* BaxSr1−xTiO3 (x = 0.5)–yttrium indium oxide heterointerface on SrHfO3(001): an ML model of a dielectric-dependent hybrid+SOC (remark: this method failed a lab check) E_c(YInO3) - E_c(Ba0.5Sr0.5TiO3) 1.2 eV
* trigonal Ni3ZnC [No. 156]: ML-r2SCAN G 65 GPa
* amorphous Hf62Mg38 oxynitride with 95% N: ML-r²SCAN+rVV10 (remark: a learned potential made the glass) elastic modulus (E) 155 GPa
* RbLiV2O6 [P21/c]: ML-HSE06 estimated energy band gap 4.6 eV
* orthorhombic NiGeO3 [No. 33]: ML-r²SCAN+U estimated energy band gap 2.7 eV
* 4H-SiC with an a-Dy2O3 overlayer: ML-r²SCAN with hybrid band edges (remark: a learned potential made the glass; this method failed a lab check; 4f levels left out) electron barrier height -0.3 eV
* trigonal Y3SnAs2 [No. 164]: ML-r2SCAN Drude plasma frequency 3.4 eV
* trigonal Ti2CH2(0001) surface [No. 164]: an ML model of the study of adsorption in HSE06+D4 (starting from r²SCAN's structures) adsorption energy ΔE_H calculated with HSE06+D4 -0.2 eV
* tetragonal La3NiAl(201) surface [No. 136]: ML-r2SCAN r²SCAN adsorption energy of CO -2.5 eV
* hexagonal LaZrZn4 [No. 191]: ML-PBEsol+SOC room-temperature resistivity 52 μΩ-cm
* trigonal Ca3Ti2TaO9 [No. 164]: ML-HSE06 estimated energy band gap 0.0 eV
* vanadium(110)–Al-terminated 211 MAX-structured Nb2AlC(0001) interface: ML-r²SCAN+rVV10 (remark: this method failed a lab check) work of separation 4.3 J m-2